Machine-learning estimates, not calculations

Crystal, Symmetry, Case, Theory, Result
4H-SiC, -, Cu_i-F_i pair, ML-HSE06, binding energy (positive if they attract) (Fermi level at mid-gap) 0.92 eV
beta-Ga2O3, C2/m, I_O-V_Ga pair, surrogate HSE06, binding energy (positive if they attract) (I_O(+1) + v_Ga(+1) → I_O–v_Ga(+2)) 4.06 eV
wurtzite AlN, P63mc, potassium at an aluminum site paired with a Re_Al substitution, ML-HSE06, pair binding energy (K_Al(0) + Re_Al(+2) → K_Al–Re_Al(+2)) 1.08 eV